Estimated by a model fitted to DFT

Fm-3m NdSe(100) on Pm-3n Mo3Ge(110)
functional: ML-estimated r2SCAN+rVV10
ideal work of separation: 2.47 J m⁻²

PtTe(0001)/K(110) junction
functional: ML-estimated r2SCAN+rVV10
ideal work of separation: 0.96 J m⁻²

ZrSiS(001)/Mo$_3$Te$_4$(10$\bar{1}$1) junction
functional: ML-estimated r2SCAN+rVV10
ideal work of separation: 0.53 J m⁻²

Sr(111)/Mo$_2$N(100) interface
functional: ML-estimated r2SCAN+rVV10
remark: this method has passed no lab check, and failed one on pairs that react
ideal work of separation: 1.76 J m⁻²

Pt$_3$Sn(111)/brookite-structured TiO$_2$(001) interface
functional: ML-estimated r2SCAN+rVV10
remark: this method failed a lab check: a work of adhesion's change between two substrates
ideal work of separation: 1.08 J m⁻²

Ru(0001)/CeO$_2$(111) interface
functional: ML-estimated r2SCAN+rVV10
remark: this method failed a lab check: a work of adhesion's change between two substrates
ideal work of separation: 1.76 J m⁻²

Ba(110) on Ta2C(01−12) (anti-CdI2 structure)
functional: ML-estimated r2SCAN+rVV10
remark: this method has passed no lab check, and failed one on pairs that react
ideal work of separation: 1.76 J m⁻²

NbPd$_3$(112)/TaS$_2$(0001) junction
functional: ML-estimated r2SCAN+rVV10
ideal work of separation: 2.02 J m⁻²

I4/mcm Co2B(101) on Cmcm Nb2B3(010)
functional: ML-estimated r2SCAN+rVV10
ideal work of separation: 4.92 J m⁻²

Pt(110)/La$_2$O$_2$S(0001) junction
functional: ML-estimated r2SCAN+rVV10
remark: this method failed a lab check: work of separation
ideal work of separation: 1.65 J m⁻²

TiSe(10$\bar{1}$0)/Zn(0001) junction
functional: ML-estimated r2SCAN+rVV10
ideal work of separation: 0.66 J m⁻²

Ru$_5$Si$_3$(010)/TiB$_2$(0001) junction
functional: ML-estimated r2SCAN+rVV10
ideal work of separation: 5.79 J m⁻²

ZrW$_2$(110)/La$_2$Zr$_2$O$_7$(110) junction
functional: ML-estimated r2SCAN+rVV10
remark: this method failed a lab check: work of separation
ideal work of separation: 1.58 J m⁻²

PrMg$_2$(110)/RuAl(100) junction
functional: ML-estimated r2SCAN+rVV10
ideal work of separation: 4.37 J m⁻²

Cr(111)/Be(0001) junction
functional: ML-estimated r2SCAN+rVV10
ideal work of separation: 3.35 J m⁻²

Zr$_2$InN(0001)/ZnAs(010) junction
functional: ML-estimated r2SCAN+rVV10
remark: this method failed a lab check: work of separation
ideal work of separation: 2.92 J m⁻²

Im-3m W(100) on P-3m1 CaZn2As2(10-11)
functional: ML-estimated r2SCAN+rVV10
remark: this method failed a lab check: work of separation
ideal work of separation: 2.28 J m⁻²

I4/mmm ZrH2(101) on Pnma ZrPtGe(001)
functional: ML-estimated r2SCAN+rVV10
ideal work of separation: 2.59 J m⁻²

Fm-3m Cu(110) on Pm-3n Nb3Au(110)
functional: ML-estimated r2SCAN+rVV10
ideal work of separation: 4.32 J m⁻²

AgAuF$_4$(100)/hexagonal GaN(11$\bar{2}$0) junction
functional: ML-estimated r2SCAN+rVV10
ideal work of separation: 2.02 J m⁻²

Co$_2$FeAl(111)/NaBr(100) junction
functional: ML-estimated r2SCAN+rVV10
remark: this method failed a lab check: work of separation
ideal work of separation: 0.61 J m⁻²

Fm-3m Fe3Si(110) on P213 PdGa(110)
functional: ML-estimated r2SCAN+rVV10
ideal work of separation: 2.94 J m⁻²

TiGa$_3$(001)/Mg$_4$Nb$_2$O$_9$(0001) junction
functional: ML-estimated r2SCAN+rVV10
remark: this method failed a lab check: work of separation
ideal work of separation: 0.84 J m⁻²

BaSnO$_3$(100)/ZnO(10$\bar{1}$0) junction
functional: ML-estimated r2SCAN+rVV10
ideal work of separation: 1.49 J m⁻²